Calculated results with some random noise added

| crystal | space group | case | method | result |
|---|---|---|---|---|
| α-quartz SiO2 | P3221 | Al on Si's site next to Sn on Si's site | approximate HSE | binding energy E_b for neutral pair from neutral constituents (positive means attraction) -0.03 eV |
| zinc-blende AlAs | F-43m | Te on As's site next to interstitial H | approximate HSE | binding energy E_b for neutral pair from neutral constituents (positive means attraction) 2.46 eV |
| alpha-Al2O3 | - | defect pair of germanium on the aluminum site and chlorine on the oxygen site | approximate HSE | binding energy E_b for Fermi energy at mid-gap (positive means attraction) -0.59 eV |
| diamond cubic Si | Fd-3m | Bi on Si's site next to a vacancy of Si | approximate HSE | binding energy E_b for neutral pair from neutral constituents (positive means attraction) 1.89 eV |